Machine-learning estimates, not calculations

formula & functional & remark & W$_{sep}$ [J/m^2] \\
\hline
Li$_3$PO$_4$(110)/Au(001) interface & surrogate r²SCAN+rVV10 & this method failed a lab check: a work of adhesion's change between two substrates & 0.51 \\
cubic LaMg$_2$(111)/α-GaGeTe(0001) stack & surrogate r²SCAN+rVV10 & this method failed a lab check: work of separation & 0.97 \\